According to ML-r2SCAN, Ge and Sr on each other's sites in CaSr2Ge2 in I4/mmm (charge: 0) has a defect formation energy E_form of a closely spaced antisite pair of 3.59 eV.
According to ML-r2SCAN, Al and Ti on each other's sites in Al2Ti7O6 in C2/m (charge: 0) has a defect formation energy E_form of a closely spaced antisite pair of 2.45 eV.
At the ML-r2SCAN level, Cu/Y site exchange in Zn2Cu3Y in Cmmm, no. 65 (charge: 0) shows a defect formation energy E_form of a closely spaced antisite pair of 2.24 eV.
At the ML-r2SCAN level, Co and Ge on each other's sites in Co2Ge in Pnma (charge: 0) shows a defect formation energy E_form of a closely spaced antisite pair of 1.13 eV.
According to ML-r2SCAN, Bi/Ca site exchange in Bi2CaO6 in P-31m, no. 162 (charge: 0) has a defect formation energy E_form of a closely spaced antisite pair of 3.26 eV.
According to ML-r2SCAN, Ir/Pd site exchange in PdIr2Ag in P4/mmm, no. 123 (charge: 0) has a defect formation energy E_form of a closely spaced antisite pair of -0.02 eV.
According to ML-r2SCAN, P/Ni site exchange in NiScP3 in Cmmm, no. 65 (charge: 0) has a defect formation energy E_form of a closely spaced antisite pair of 2.06 eV.
According to ML-r2SCAN, Pu/Y site exchange in PuYBa2O6 in C2/m, no. 12 (charge: 0) has a defect formation energy E_form of a closely spaced antisite pair of 1.02 eV.